Estimated by a model fitted to DFT

According to ML-predicted HSE06, the nearest-neighbour pair of a single H interstitial and a single Be interstitial in wurtzite GaN has a binding energy for E_F pinned at mid-gap of -0.4 eV.
At the ML-estimated HSE06 level, substitutional Y on the Si sublattice next to the O vacancy in quartz (SiO2) (space group P3221) shows a charge-neutral pair binding energy of 3.1 eV.
According to ML-HSE06, C on O's site next to interstitial C in β-Ga2O3 has a binding energy evaluated at the host's own trapped hole's level of -1.98 eV.
At the surrogate HSE06 level, a vacancy of Hf next to interstitial Cr in monoclinic HfO2 (space group P21/c) shows a binding energy (positive if they attract) (Fermi level at mid-gap) of 4.72 eV.